crystal  symmetry  functional  Drude plasma energy ħΩ_p [eV]
IrNi4Sc5  P4/mmm, no. 123  ML-r2SCAN  5.4